Estimated by a model fitted to DFT

When the Mo(110) [Im-3m]/Na(100) [Im-3m] interface is calculated with ML-predicted r²SCAN+rVV10, the work of separation is 1.34 J/m².
We ran ML-predicted r²SCAN+rVV10 on the V5Si3(101) [I4/mcm]/Ti6O(10-10) [P-31c] interface and found that its work of separation is 4.76 J/m².
When the Co2MnSn(100) [Fm-3m]/KDyS2(10-14) [R-3m] interface is calculated with ML-predicted r²SCAN+rVV10 (remark: this method failed a lab check: work of separation), the work of separation is 1.74 J/m².
We ran ML-predicted r²SCAN+rVV10 on the PrAlO3(01-12) [R-3c]/TmOI(001) [P4/nmm] interface and found that its work of separation is 0.7 J/m².